Estimates, from a fitted model

For each compound: ML-estimated band gap [eV]; ML-estimated Debye temperature [kelvin]; ML-estimated thermal conductivity [W/(m K)]; ML-estimated shear modulus [GPa]
CdSn<sub>0.97</sub>Ge<sub>0.03</sub>P<sub>2</sub> 1.19 290 7.0 31
BaMn2S4 1.53 270 1.20 25
CsPbBr1.3Cl1.7 2.66 130 0.367 8
Ag<sub>0.9</sub>Li<sub>0.1</sub>In<sub>5</sub>Se<sub>8</sub> 1.21 180 1.47 15
HgSe0.2S0.8 0.89 150 0.70 15
CaAlGe<sub>0.96</sub>Sn<sub>0.04</sub>H 0.76 380 3.59 34
As<sub>0.86</sub>GaBi<sub>0.14</sub> 0.63 300 6.4 41
ZnP<sub>4</sub> 1.12 400 4.83 43
Ta<sub>1.4</sub>Zr<sub>0.6</sub>O<sub>0.12</sub>N<sub>3.03</sub> 1.69 480 5.4 120
Sb3Zn2Ga7Ge3O20 3.66 380 2.11 39
BaGa<sub>2</sub>O<sub>4</sub> 4.99 360 3.67 37
K<sub>0.97</sub>Tl<sub>0.03</sub>NaSe 2.60 230 1.43 12
AlGa<sub>2</sub>N<sub>3</sub> 4.11 700 32.7 120
CsHf<sub>0.63</sub>W<sub>1.37</sub>O<sub>6</sub> 3.48 290 1.66 42
Ag<sub>2</sub>CaH<sub>20</sub>S<sub>2</sub>O<sub>18</sub> (P2<sub>1</sub>/c, No. 14) 4.45 300 0.82 9
BaAlIn<sub>3</sub>Se<sub>7</sub> 2.34 190 0.498 17